We used a machine-learned model to estimate what the named method would give for every value below; these are not calculations or measurements. Some random noise has been added.

Here the segregation energy per atom (most stable interface position minus a position inside the semiconductor) for an interstitial Al atom sitting between the Pt film and the Ge(110) surface (remark: an idealized interface) is given by ML-r2SCAN as -3.9 eV.
Here the relaxed work of separation (impurity left on the energetically preferred surface) for the Ga(010)/W2C(111) boundary decorated with 12.9 atoms/nm² of O (remark: this method has passed no lab check, and failed one on pairs that react) is given by ML-r2SCAN+rVV10 as 1.6 J m⁻².
For the dopant segregation energy for an interstitial Pd atom sitting between the Sr5Ge3 (relaxed from COD 8101451) film and the Ge(110) surface (remark: an idealized interface), the ML-r2SCAN value is -2.1 eV.
If you need the interfacial segregation energy for N occupying one Si site at the Si(100) face beneath a layer of Zr5Ge3 (remark: an idealized interface), ML-r2SCAN gives about -3.8 eV.
ML-r2SCAN+rVV10 predicts the film-substrate work of separation (including relaxation, with the impurity remaining on the surface where it is more stable) for the Cr(110)/TiN(110) boundary decorated with 6.6e14 atoms/cm² of F (remark: this method has passed no lab check, and failed one on pairs that react) to be 0.93 J m⁻².
With the ML-r2SCAN functional, the separation energy per unit area (after relaxation, impurity kept on the side that minimizes the energy) for the Al(111)/Zr-terminated ZrB2(0001) interface after the addition of 1.6 C atoms per square nanometre (remark: not checked against measurements) works out to 3.5 J m⁻².
The ML-HSE06 result for the binding energy (positive if they attract) (between neutral defects) of the (Hf<sub>Ga</sub>–Mn<sub>i</sub>) defect complex in wurtzite GaN is 0.8 eV.
In ML-r2SCAN, the relaxed adhesion energy (work per area to split the interface, minimized over which surface keeps the impurity) associated with the Mo(110)/Co-terminated CoSi(111) junction incorporating an amount of F equivalent to 0.43 ML (remark: not checked against measurements) is 1.2 J m⁻².
In the ML-r2SCAN+rVV10 description of Zn(0001) on corundum-structured Al2O3(0001) with N at 11.5 atoms per nm² between them (remark: this method failed a lab check: a work of adhesion's change between two substrates), the work of separation (relaxed separated slabs minus the joined interface, per unit area, with the impurity on its preferred side) is 1.2 J m⁻².
This section concerns an overlayer of TiAl(101) on baddeleyite-structured HfO2(-111) with an amount of N equivalent to 0.90 ML at the buried interface (remark: this method failed a lab check: a work of adhesion's change between two substrates), whose relaxed interfacial work of separation in ML-r2SCAN+rVV10 is 1.8 J m⁻².
In this work, the film-substrate work of separation (including relaxation, with the impurity remaining on the surface where it is more stable) for the Ir(111)-on-PtCoO2(01-12) interface carrying 10.1 F atoms per square nanometre (remark: not checked against measurements) at the ML-r2SCAN level is 1.5 J m⁻².
For a fluorine vacancy defect next to a ruthenium-for-calcium substitution in cubic CaF2, the ML-HSE06 binding energy Eb (neutral defects, isolated defects minus complex) is 0.4 eV.
If ML-r2SCAN is used for Pd on Si(110) with C substituting for Si at the interface (remark: an idealized interface), the resulting segregation energy (final minus initial energy as the dopant leaves the semiconductor interior for the best interface site) is -1.43 eV.
When the 1NN complex of the As_W substitutional defect with P occupying one S site in 1L WS2 is treated with ML-HSE06, the pairing energy (isolated neutral defects minus neutral pair, positive if bound) is 0.8 eV.
Note on the complex formed by a substitutional Ag impurity at the Si site and a substitutional F impurity at the Si site in zinc-blende SiGe (ordered alloy): binding energy for neutral defects (> 0 is attractive) with ML-HSE06 is 1.3 eV.
The predicted relaxed work of adhesion for Co(0001) on Al-terminated LiAlO2(101) with 0.69 ML of Zr where the two meet (remark: not checked against measurements), using ML-r2SCAN, is about 2.1 J m⁻².
Next is the Tl(0001)-on-Mo2C(110) interface carrying H at a dose of 1.3e15 cm^-2 (remark: this method has passed no lab check, and failed one on pairs that react), where ML-r2SCAN+rVV10 puts the work of separation (relaxed, with the impurity staying on whichever surface gives the lower energy) at about 1.1 J m⁻².
